Approximate values from a learned model for possibly hypothetical materials (not simulated directly):

## amorphous Ti56As25Sr19 oxynitride with 6% N
ML-HSE06 results
remark: a learned potential made the glass
estimated energy gap including band tails: 3.87 eV